1. Ca4PoSe3 [R3m]: ML-G0W0 with spin-orbit coupling predicted band gap 2.98 eV